Within ML-r²SCAN+rVV10 with HSE06 band edges, a ZnTe(110)/Ca₂Ge(100) stack is found to have a valence band offset ΔEv (positive if lower in Ca₂Ge) of -0.97 eV.